At the ML-r²SCAN level, amorphous Si42B37Na21 oxide (remark: a learned potential made the glass) shows a static dielectric constant ε_0 of 4.70.
At the ML-r²SCAN+rVV10 with HSE06 band edges level, indium vanadate (010) on top of SrZn2As2(10-11) shows a valence band step from the substrate to the film of -3.79 eV.
According to ML-HSE06, Ag2GeO3 [No. 2] has an estimated band gap E_g of 1.38 eV.
At the ML-r²SCAN with hybrid band edges level, Lu0.7Sn0.3O1.65 deposited on 1L-WS2 (remark: a learned potential made the glass; this method failed a lab check) shows an electron barrier height of 1.19 eV.
At the ML-r²SCAN level, BHf2O5I [No. 8] shows an electronic contribution to the dielectric constant from r2SCAN of 4.17.
According to ML-r²SCAN, Ca2Hf3Cu4Si2Pt2 [No. 147] has an estimated band gap E_g of 0.00 eV.
According to ML-r²SCAN, amorphous Si89La6Y5 oxynitride with 23% N (remark: a learned potential made the glass) has an estimated band gap including tail states of 3.56 eV.
According to ML-r²SCAN+rVV10 with HSE06 band edges, cesium hexachloroplatinate (111) on top of hexagonal molybdenum ditelluride (0001) has a valence band step from the substrate to the film of -2.24 eV.
At the ML-r²SCAN level, the (111) surface of Y5Se2 [C2/c] shows an E_surf of 0.92 J/m^2.
According to ML-r²SCAN, Y3ScGa4Si4Se20 [No. 14] has an estimated band gap E_g of 1.95 eV.
At the ML-r²SCAN+U level, Sr5LaCo3O11 [P-1] (at 300 K) shows a κ_lat without phonon-isotope scattering of 2.33 W/mK.
According to ML-r²SCAN+rVV10 with HSE06 band edges, 1L-phosphorene/zirconium silicon selenide (remark: this method failed a lab check) has an n-type barrier height of 0.95 eV.
According to ML-r²SCAN, melt-quenched amorphous iron-aluminum-boron (90 at.% Fe, 3 at.% Al and 7 at.% B) (remark: a learned potential made the glass) has a formation energy of 0.08 eV/atom.
According to ML-r²SCAN, FrUO3F [No. 74] has a modulus of rigidity of 22.8 GPa.
According to ML-r²SCAN+rVV10 with HSE06 band edges, Ca3Ti2O7(110) on top of lithium cyanamide (101) has a valence band step from the substrate to the film of -1.11 eV.
According to ML-r²SCAN+rVV10 with HSE06 band edges, Nb2AlC(10-10)/CaMg2Bi2(0001) (remark: this method failed a lab check) has an n-type barrier height of 0.60 eV.